Estimates, from a fitted model

Columns: ML-estimated bandgap [eV]; ML-estimated Debye temperature [K]; ML-estimated T_m [kelvin]; ML-estimated volume per atom [Å³]
MoSeO is 1.4 317 1600 15.85
Cs1.6K0.4ZnGe3S8 is 3.3 208 970 27.1
Ti0.98Ge0.02S2 is 0.76 330 1400 19.21
P0.62Cs0.38PdS (space group Pbcn) is 1.9 197 1100 23.2
TeAsI is 1.3 152 620 32.0
Ni3Nd2Na3N5 is 0.8 354 1400 14.56
Cs3Bi0.8Sb1.2I9 (space group P-3m1) is 1.9 110 860 46.5
Hg3HfSe2Br6 is 2.4 116 720 30.3
GdGa3Te6 is 0.79 186 1100 30.7
Ba0.97Nb2Ge0.03O6 (space group P2_1/c) is 3.5 410 1900 13.69
La2MgZrO6 is 5.2 474 2500 13.12
Sn2LaBaS6 is 1.5 264 1300 24.2
CoCs4Sb2Cl12 is 2.4 154 790 31.1
Sn0.68Co0.32O2 is 1.8 499 1700 11.15
KH2SeN0.94P0.06O3 is 4.8 263 610 13.55
Rb6C3Au2Cl24 is 2.3 128 440 28.4
Fe1.8Ca0.2O3 is 1.9 592 1700 10.26
Ca0.25Mg0.75Se (space group Fm-3m) is 4.0 340 1800 22.2
HfSe1.8Te0.2 (space group P-3m1) is 0.8 194 1700 25.5
Ca2Sr2LiN3 is 1.7 355 1300 18.82
C3HK0.6N3Na1.4O3 (space group Pnma) is 5.1 307 600 12.85
BiCa1.7Sr0.3VO6 is 2.9 340 1400 14.87
MgLi2Ge is 0.9 463 1200 16.82
NiCs2Se8 is 1.2 143 770 30.6